Approximate values from a learned model for real and hypothetical materials (not first-principles results):

With ML-r²SCAN+rVV10, we obtain for a film of Hf(0001) on Co-terminated CoSi(111) (remark: this method failed a lab check) an interfacial cleavage energy of 4.49 J/m².
With ML-DFT-r2SCAN, we obtain for rubidium hypophosphite (RbH₂PO₂) [Pnma, No. 62] an effective mass of a hole (m*h) of 6.8 m_e.
With ML-DFT-r2SCAN, we obtain for SrSmZn [Ama2] (remark: 4f levels left out) a predicted band-gap energy of 0.00 eV.
With ML-DFT-r2SCAN, we obtain for Ca47TiCo16O16 [I4/mmm] a modulus of rigidity of 36.4 GPa.
Calculations on a (102)-oriented surface of ZnCaAsF [P4/nmm, No. 129] (from the bulk band edges) with ML-DFT-r2SCAN yield an ionisation energy of 3.88 eV.
Calculations on SnCeRb₂Te₄ [P2/m, No. 10] with ML-r²SCAN+rVV10 yield an ωp of 1.06 eV.
With ML-r²SCAN+rVV10, we obtain for non-crystalline Ti₀.₅Te₀.₅O₂ (remark: a learned potential made the glass) an elastic modulus (E) of 66 GPa.
Calculations on bilayer InI with ML-r²SCAN+rVV10 (remark: this method failed a lab check) yield a reversible work of separation per unit interface area of 0.267 J/m².
Calculations on palladium substituting for cadmium (PdCd) in Cd₂TeSe [I-42d, No. 122] with ML-DFT-HSE06 (remark: further charges may be stable) yield an acceptor ionization energy (0/-1) of 1.01 eV.
Calculations on non-crystalline Si₀.₃₉Te₀.₂₂Se₀.₃₉ with ML-DFT-r2SCAN (remark: a learned potential made the glass) yield a DC dielectric constant of 7.47.
Calculations on a (102)-oriented surface of ThGe [Pnma, No. 62] with ML-r²SCAN+rVV10 yield an electron work function of 3.34 eV.
Calculations on I4₁/amd TiO₂(101) with an I-43m Ca₄Al₆O₁₃(100) overlayer with ML-r²SCAN+rVV10 (remark: this method failed a lab check) yield a work of separation (WoS) of 1.06 J/m².